# Surrogate-model predictions

Task: estimate the ML-DFT-r2SCAN result for RuO2 on β-Ga2O3(001).
Answer: interfacial energy γ 1.56 J/m^2

Task: estimate the ML-DFT-r2SCAN result for La2RhCu3 intermetallic [#44].
Answer: estimated electronic band gap 0.00 eV

Q: What does ML-DFT-r2SCAN give for SrAg3Au9 intermetallic [#107]?
A: The enthalpy of formation is -0.22 eV atom⁻¹.

Task: estimate the ML-DFT-r2SCAN result for LiBa2GaS4 [R3m].
Answer: enthalpy of formation -1.78 eV atom⁻¹